Estimates, from a fitted model

# ML-estimated second-order elastic constant C12 [GPa]
CeMo9Ir15: 209
Al0.56Si0.24Co6.32Mo0.88: 161
Cd3PSe4Cl (P63mc, No. 186): 27.9
CrAl2: 52
HoCo2B2O: 130
Os0.9Ru0.1: 226
Li3Ca3Fe2Br13: 15.4
GaVO4: 93
Nb0.9Ti0.1N: 155
K0.01Cs0.99CaF3: 25.0
SrCa3O4: 57
Ni3Au: 152
Zn0.74Fe0.18Mg0.0792Mn0.0008Al1.99O4: 171
Cu0.9977Rh0.0023: 125
Be2CO4: 67
Ca0.14Y0.36F2.86: 13.1
Nb3.98O9.02: 101
CsCd0.9Zn0.1H3: 11.4
ZrAl5: 50
CePd2Sn2: 64
Fe2.925Ca0.081Pb0.0138Mg0.0552Al1.9Si3O12: 111
Nb3RhO9: 145
YCaNi4 (F-43m, No. 216): 83
Ba3SbF9: 29.6